Predictions of a model fitted to DFT for possibly hypothetical materials:

When amorphous As56Al38Ge6 oxide is calculated with ML-r2SCAN (remark: a learned potential made the glass), the static k value is 7.38.

We ran ML-r2SCAN on amorphous B67Ge33 oxide (remark: a learned potential made the glass) and found that its static k value is 4.20.

When amorphous Ge34Sb15Te28Se23 is calculated with ML-r2SCAN (remark: a learned potential made the glass), the static k value is 30.1.

When melt-quenched amorphous 87.6SiO2–12.4Bi2O3 (mol%) is calculated with ML-r2SCAN (remark: a learned potential made the glass), the static k value is 6.40.

When amorphous Zr40Zn38Ag22 oxide is calculated with ML-r2SCAN (remark: a learned potential made the glass), the static k value is 19.5.

We ran ML-r2SCAN on amorphous As26W19Te55 (remark: a learned potential made the glass) and found that its static k value is 20.6.

We ran ML-r2SCAN on amorphous Si69Ta24La7 oxide (remark: a learned potential made the glass) and found that its static k value is 6.94.

When melt-quenched amorphous 43.3SnO2–15.9Ga2O3–29.3HfO2–11.5In2O3 (mol%) is calculated with ML-r2SCAN (remark: a learned potential made the glass), the static k value is 15.1.

When melt-quenched amorphous Hf0.39Al0.39Sc0.22O0.678N0.678 is calculated with ML-r2SCAN (remark: a learned potential made the glass), the static k value is 18.4.

When melt-quenched amorphous 50SiO2–32ZrO2–18HfO2 (mol%) is calculated with ML-r2SCAN (remark: a learned potential made the glass), the static k value is 10.0.

We ran ML-r2SCAN on melt-quenched amorphous La0.56Hf0.22Zr0.22O1.209N0.341 (remark: a learned potential made the glass) and found that its static k value is 25.3.

We ran ML-r2SCAN on amorphous Zn59Ga23Sn18 oxide (remark: a learned potential made the glass) and found that its static k value is 13.3.